Q: What does ML-DFT (r2SCAN) give for Tb2Au2Sb [P4/mbm]?
A: The plasmonic quality factor −ε1/ε2 at 633 nm is 0.1.

Task: estimate the ML-DFT (r2SCAN) result for Ba3Mn2Au4Zn2 [P-3m1].
Answer: plasmonic quality factor −ε1/ε2 at 633 nm 0.4

Task: estimate the ML-DFT (r2SCAN) result for Hf4V2Zn3MoPt9 [R3m].
Answer: plasmonic quality factor −ε1/ε2 at 633 nm 0.0

Task: estimate the ML-DFT (r2SCAN) result for BiZnAu [Imm2].
Answer: plasmonic quality factor −ε1/ε2 at 633 nm 0.5

Task: estimate the ML-DFT (r2SCAN) result for Cu3In [Pmmn].
Answer: plasmonic quality factor −ε1/ε2 at 633 nm 3.3

Task: estimate the ML-r2SCAN+rVV10 result for Th7Ta3Ge7Sb18 [P4mm].
Answer: plasmonic quality factor −ε1/ε2 at 633 nm 0.0

Q: What does ML-DFT (r2SCAN) give for MgMn2Ga [Pmmn]?
A: The plasmonic quality factor −ε1/ε2 at 633 nm is 0.1.

Task: estimate the ML-DFT (r2SCAN) result for NbPd2Sn2 [I4/mmm].
Answer: plasmonic quality factor −ε1/ε2 at 633 nm 0.1

Task: estimate the ML-DFT (r2SCAN) result for Pd5HgAs [P4/mmm].
Answer: plasmonic quality factor −ε1/ε2 at 633 nm 0.3

Task: estimate the ML-DFT (r2SCAN) result for MnAl8Fe3Ag6Ir9 [C2/m].
Answer: plasmonic quality factor −ε1/ε2 at 633 nm 0.1

Task: estimate the ML-DFT (r2SCAN) result for Sc2Ni3SnSi4 [P-4m2].
Answer: plasmonic quality factor −ε1/ε2 at 633 nm 0.0

Task: estimate the ML-DFT (r2SCAN) result for Sc3Pd2Zn4 [C2/m].
Answer: plasmonic quality factor −ε1/ε2 at 633 nm 0.5